According to ML-r2SCAN with HSE06 band edges, TiIr/CdSe(0001) (remark: this method failed a lab check) has a Φ$_{Bp}$ of 1.87 eV.
According to ML-r2SCAN with HSE06 band edges, TiSe/ZnSe(001) (remark: this method failed a lab check) has a Φ$_{Bp}$ of 1.23 eV.
According to ML-r2SCAN with HSE06 band edges, HfGe/β-Ga$_2$O$_3$(100) (remark: this method failed a lab check) has a Φ$_{Bp}$ of 4.11 eV.
At the ML-r2SCAN with HSE06 band edges level, TaPt$_2$/β-Ga$_2$O$_3$(100) (remark: this method failed a lab check) shows a Φ$_{Bp}$ of 3.66 eV.
According to ML-r2SCAN with HSE06 band edges, TiIr on 3C-SiC(001) (remark: this method failed a lab check) has a Φ$_{Bp}$ of 1.70 eV.
At the ML-r2SCAN with HSE06 band edges level, SrGe/6H-SiC(0001) (remark: this method failed a lab check) shows a Φ$_{Bp}$ of 2.29 eV.
At the ML-r2SCAN with HSE06 band edges level, TiAl$_2$/β-Ga$_2$O$_3$($\bar{2}$01) (remark: this method failed a lab check) shows a Φ$_{Bp}$ of 4.59 eV.
According to ML-r2SCAN with HSE06 band edges, ScRu/3C-SiC(110) (remark: this method failed a lab check) has a Φ$_{Bp}$ of 1.66 eV.
At the ML-r2SCAN with HSE06 band edges level, Ni/Si(111) (remark: this method failed a lab check) shows a Φ$_{Bp}$ of 0.52 eV.
According to ML-r2SCAN with HSE06 band edges, BaGe/ZnO(000$\bar{1}$) (remark: this method failed a lab check) has a Φ$_{Bp}$ of 2.40 eV.
At the ML-r2SCAN with HSE06 band edges level, Pt$_3$Pb/β-Ga$_2$O$_3$(001) (remark: this method failed a lab check) shows a Φ$_{Bp}$ of 3.11 eV.
According to ML-r2SCAN with HSE06 band edges, Ta$_3$Sn/AlGaN$_2$(000$\bar{1}$) (remark: this method failed a lab check) has a Φ$_{Bp}$ of 2.46 eV.